ML estimates (not simulated directly).

When Y4CSe2S (P2/m) is calculated with ML-r²SCAN, the bulk modulus is 93 GPa.
When Zr2Ir2Sn (Cmmm) is calculated with ML-r²SCAN, the estimated band gap is 0.00 eV.
When LaZn4 on GaN(0001) is calculated with ML-r²SCAN, the interface energy is 1.10 J/m².
We ran ML-r2SCAN with HSE06's shift on non-crystalline 93MgO·7Nb₂O₅ (remark: a learned potential made the glass; this method failed a lab check) and found that its estimated Tauc gap is 4.43 eV.
We ran ML-r2SCAN+rVV10 on cubic RbH(110) with a monoclinic HfS₃(001) overlayer (remark: this method failed a lab check) and found that its work of separation is 0.26 J/m².
When amorphous SiO2/HfO2 with an oxide layer of 50% Ac and 50% Sm is calculated with ML-r²SCAN (remark: a learned potential made the glass; this method failed a lab check; the HfO2 is largely crystalline), the threshold shift is -0.558 V.
We ran ML-GW (G₀W₀@r2SCAN) on Al4Zn2HgSe8S (Pm) and found that its estimated band gap is 3.05 eV.
We ran ML-r2SCAN+rVV10 with HSE06 band edges on layered LiNbO₂(0001) covered by cubic VN(100) (remark: this method failed a lab check) and found that its electron barrier is 2.24 eV.
When Mo₈Ga₄₁ (R3̄) is calculated with ML-r²SCAN, the energy of formation is -0.11 eV per atom.
When YZnP₃O₁₀ (Pna2₁) is calculated with ML-HSE, the estimated band gap is 6.86 eV.
We ran ML-r²SCAN on BeCu on Si(001), with segregated C and found that its interface energy is 1.30 J/m².
We ran ML-r2SCAN+rVV10 with HSE06 band edges on the hexagonal AlN(101̄0)/cubic BaO(100) interface, fit 2 and found that its valence offset (film less substrate) is 0.44 eV.